Estimates, from a fitted model

Columns: ML-estimated enthalpy of formation ΔH_f [eV/atom]; ML-estimated bulk modulus [GPa]; ML-estimated Young's modulus [GPa]; ML-estimated Debye temperature [K]; ML-estimated thermal conductivity [W/(cm K)]
lead tetrabromide -0.56, 11, 12.8, 102, 0.0055
NaH₃F₄ -2.04, 17, 21.2, 306, 0.027
lutetium bromide -2.12, 18, 24.0, 136, 0.015
H4IrS4N -0.23, 21, 32.3, 238, 0.027
AgPO₂ -1.51, 41, 45.5, 255, 0.013
Tl₃BaF₅ -2.50, 24, 28.9, 153, 0.0072
TiEr₃S₃Br₇ -1.96, 24, 33.3, 162, 0.0075
HfK₂TeO₆ -2.37, 150, 244, 553, 0.061
Ti₃Si -0.52, 130, 185, 436, 0.12
Ni₇V₃Gd -0.23, 160, 187, 386, 0.15
CaNa2SO5 -2.37, 54, 68, 437, 0.019
niobium trichloride -1.51, 23, 38.1, 222, 0.025
terbium(III) selenide -2.11, 75, 86, 239, 0.014
Cs₅PS₄Cl₂ -1.52, 15, 15.8, 131, 0.0040
STa3 -0.53, 220, 233, 276, 0.028
Fe₆La 0.00, 100, 126, 322, 0.13